Estimates, from a fitted model

Table. ML-estimated highest Γ-point phonon frequency [cm⁻¹].
Cs0.01K1.99ReH9, 1987
Cs2NaGa(OS)6, 905
C4Cl2H2O2STl2, 2957
CS1.97Ir0.03, 1541
Er0.98Ce0.02, 132
BaMgSb2S5, 372
P42/mnm V0.11Re0.89O2, 805
Na5PrW4O16, 937
CsSeZrN, 691
Tm2In3N5, 586
CaIr0.8Pt0.2O3, 686
samarium orthoantimonate, 749
H26Mn3O10Ru2S8, 2772
Hg2Br6, 241
SrReH9, 2084
HoSeCl, 245